# Estimates from a network trained on simulations for possibly hypothetical materials (not calculations)

ML-DFT-r2SCAN predicts that Y3Sc5SeO14 in P321 has a largest longitudinal e of 0.76 C/m².

ML-DFT-r2SCAN predicts that CuAlGeS4 in I-4, #82 has a largest longitudinal e of 0.13 C/m².

ML-DFT-r2SCAN gives BeTeAsP in Cc, #9 a largest longitudinal e of 0.27 C/m².

ML-r2SCAN+rVV10 and r2SCAN predicts that TiMo3Se8 in P-6m2, #187 has a largest longitudinal e of 0.09 C/m².